Rough figures, taken from calculations and perturbed at random.

For TiN(001) in contact with LiF(001) (rock salt structure), the n-type Schottky barrier height expected from approximate r2SCAN+rVV10 with HSE06 band edges is 4.06 eV.
Entry for the P6/mmm LaZn5(0001)/Fm-3m ZrO2(111) interface (remark: this method failed a lab check: a barrier's change between two metals on one substrate): approximate r2SCAN+rVV10 with HSE06 band edges n-type Schottky barrier height = about 0.66 eV.
For the n-type Schottky barrier height of the Pm-3n W(100)/C2/c NdB3O6(10-1) interface (remark: this method failed a lab check: a barrier's change between two metals on one substrate; 4f levels left out), approximate r2SCAN+rVV10 with HSE06 band edges yields about 3.39 eV.
The approximate r2SCAN with hybrid band edges functional places the conduction band offset (insulator minus the semiconductor) for the Zr0.7Ti0.3O2/Ge heterojunction (remark: a learned potential made the glass; this method failed its lab check) at 1.8 eV.
Method: approximate r2SCAN+rVV10 with HSE06 band edges; property: n-type Schottky barrier height; structure: the P-6m2 WC(11-20)/P6_3/mmc MnTe(10-12) interface (remark: this method failed a lab check: a barrier's change between two metals on one substrate); value: 0.59 eV.
Using approximate r2SCAN with HSE06 band edges, we find that the n-type Schottky barrier height for Nb3Au in contact with BP(001) (remark: this method failed its lab check) is about 0.67 eV.
Approximate r2SCAN+rVV10 with HSE06 band edges puts the n-type Schottky barrier height for monolayer phosphorene supported on NiSi2(111) (remark: the sheet didn't stay whole; this method failed a lab check: a barrier's change between two contacts, against spectra) at about 0.64 eV.
This section concerns NbPd3 on GaN(0001) (remark: this method failed its lab check), whose n-type Schottky barrier height in approximate r2SCAN with HSE06 band edges is about 1.18 eV.
For Zn on ZnTe(110) (remark: this method failed a lab check: a barrier's change between two contacts on one III–V crystal; this method failed a lab check: a barrier's change between two nitrides or other such compounds on Si or Ge), the n-type Schottky barrier height expected from approximate r2SCAN with HSE06 band edges is 0.9 eV.
Approximate r2SCAN+rVV10 with HSE06 band edges n-type Schottky barrier height for the Fm-3m Co2MnSi(111)/Fm-3m Rb2Te(111) interface (remark: this method failed a lab check: a barrier's change between two metals on one substrate): about 1.21 eV.
